Compound; Space group; Theory; Result
Zr4InBiN2; P3m1; ML-r²SCAN; plasma energy in r2SCAN 4.29 eV
ZrMg2Mn; F-43m, No. 216; ML-r²SCAN; plasma frequency 3.17 eV
LaScSe2; R3m, No. 160; ML-r²SCAN; plasma frequency 1.98 eV
YbTl3; Pm-3m; ML-r²SCAN; plasma frequency 6.11 eV
SmRhAuZn; F-43m, No. 216; ML-r²SCAN; plasma frequency 5.70 eV
TaVIrPt; Pmmm, No. 47; ML-r²SCAN; plasma frequency 4.85 eV
GdAg2MgF8; P-1; ML-r2SCAN+U; plasma frequency 0.68 eV
Y6Al5Pd13Pt6; P-43m; ML-r²SCAN; plasma frequency 2.91 eV